Estimates, from a fitted model

For each compound: ML-estimated formation enthalpy [eV/atom]; ML-estimated average atomic volume [Å^3]; ML-estimated indentation hardness [HV]; ML-estimated Debye temperature θ_D [kelvins]; ML-estimated thermal expansion coefficient [10⁻⁶/K]
orthorhombic GeZn (space group Pbca, orthorhombic) 0.00 18.66 340 309 15.8
Pr₂S₅W -1.76 21.4 380 286 11.1
NbSn₁.₆Cu₀.₄ -0.22 20.0 410 304 11.3
I₇Nb₃ -0.61 32.4 170 143 22.0
BiRu 0.17 20.7 280 200 10.6
HfAl₀.₃₁Zn₂.₆₉ -0.32 16.25 450 313 14.5
Rh2(SO4)3 -1.26 12.29 774 442 8.9
Lu5Sn3 -0.75 26.0 370 232 12.3
F₁₂O₂RhV₂ -2.28 13.64 270 240 23.6
F₆NiPd -1.72 11.83 450 350 16.2
monoclinic Ni₅P₂ (space group C2, monoclinic) -0.52 11.07 662 392 13.0
BaS₀.₉₄Se₀.₀₆O₄ -2.51 14.51 150 300 19.6
MnZr -0.22 17.19 508 334 11.8
Al₂O₇Sn₂ -2.57 10.59 1400 618 5.8
Cl₄P -0.76 27.9 74 156 32.3
I₂Ni₂O₈Zn -0.96 13.44 500 317 15.9
O₂Sc₂Te -3.06 16.43 602 376 13.2
Cs₃Gd₂I₉ -1.70 46.0 64 110 30.5
MoN2 -0.25 9.72 2400 745 5.0
H₇Mg₂Nd -0.41 9.89 440 538 14.9
K₂Se₂ -1.10 35.3 71 188 32.3
La₂Mn₃S₁₂Sb₄ -1.00 22.5 170 251 14.5
ZnBr2(H2O)6 -1.07 11.03 80 276 26.2
monoclinic Ge₂O₉Rb₁₀ (space group P2₁/c, monoclinic) -1.77 21.6 180 198 25.1